# Surrogate-model predictions (not simulated directly)

When barium vacancy diffusion in BaSiO$_3$ (#15) (ion charge: 2, path: the easiest) is calculated with ML-HSE06 on a learned potential's paths, the migration barrier is 1.25 eV.